These calculated values have been blurred a little, so none is exact

With approximate HSE06, we obtain for a S–N defect pair (S_N–N_i) in GaN (remark: S_N–N_i(+4) has rearranged away from the named sites; S_N–N_i(+4) may not be converged; the host may rearrange around S_N–N_i(+2)) an E(+2/+4) - E_VBM of -0.33 eV.
Calculations on a S–S defect pair (SO–SO) in monoclinic HfO2 with approximate HSE06 (remark: the host may rearrange around S_O–S_O(+8); S_O–S_O(+8) may not be converged; S_O–S_O(+6) may not be converged; the host may rearrange around S_O–S_O(+6); a level of S_O–S_O may be missing) yield an E(+6/+8) - E_VBM of 0.6 eV.
Calculations on a C–Ga defect pair (CAl–GaAl) in α-Al2O3 with approximate HSE06 (remark: C_Al–Ga_Al(-1) has rearranged away from the named sites) yield an E(−1/+1) - E_VBM of 4.76 eV.